Estimates, from a fitted model

# ML-estimated band-gap energy [eV]; ML-estimated melting temperature T_m [kelvin]; ML-estimated heat of formation [eV per atom]; ML-estimated static dielectric constant ε_s; ML-estimated Young modulus [GPa]
CsCeSeS: 2.43, 1700, -2.1, 10.6, 48.9
Sr2Sc2O5: 5.36, 2200, -3.6, 15.0, 157
KCa2V2.7As0.3O10: 2.93, 1300, -2.7, 9.8, 77
Rb2VAg0.85Cu0.15S4: 1.79, 980, -1.0, 8.0, 22.5
RbGd2YB2O8: 5.71, 1900, -3.4, 12.3, 121
V2AlPrO8: 2.97, 1600, -3.0, 11.6, 124
Sb2Te0.79Se2.21: 0.49, 890, -0.24, 167, 44.9
Cs3As3Cl2O16: 5.48, 680, -1.0, 6.0, 27.0